Output of a DFT surrogate for real and hypothetical materials (not first-principles results).

Tl2ScInI6 (space group No. 146); ML-HSE06 hybrid DFT; predicted electronic band gap: 2.36 eV
Fe8Mo7WO24 (space group No. 14); ML-r2SCAN+U; ΔH_f: -1.82 eV per atom